Machine-learning estimates, not calculations

alpha-quartz SiO2, Te-Ge pair (Te_O–Ge_Si) / surrogate HSE06 (remark: shallow levels aren't counted) / transition level ε(+2/+3) measured down from the CBM: 7.55 eV
corundum (Al2O3), O-Li pair (O_i–Li_Al) / surrogate HSE06 (remark: shallow levels aren't counted) / transition level ε(−4/−2) measured down from the CBM: 3.09 eV
GaN, F-Co pair (F_i–Co_i) / estimated HSE06 (remark: shallow levels aren't counted) / transition level ε(+1/+2) measured down from the CBM: 2.59 eV
rutile GeO2 (space group P4_2/mnm), Cu-Ba pair (Cu_i–Ba_Ge) / ML-estimated HSE06 (remark: shallow levels aren't counted) / transition level ε(−1/0) measured down from the CBM: 1.09 eV
cubic Y2O3 (space group Ia-3), Cd on Y's site next to N on O's site / ML-HSE06 (remark: shallow levels aren't counted) / transition level ε(+1/+2) measured down from the CBM: 3.72 eV
m-ZrO2, Cu-vacancy pair (Cu_i–V_Zr) / estimated HSE06 (remark: shallow levels aren't counted) / transition level ε(−3/−2) measured down from the CBM: 1.7 eV
4H-SiC, Mg-Au pair (Mg_Si–Au_Si) / ML-predicted HSE06 (remark: shallow levels aren't counted) / transition level ε(−1/0) measured down from the CBM: 2.43 eV
rutile (TiO2), Mg-Fe pair (Mg_Ti–Fe_Ti) / ML-HSE06 (remark: shallow levels aren't counted) / transition level ε(−2/−1) measured down from the CBM: 2.53 eV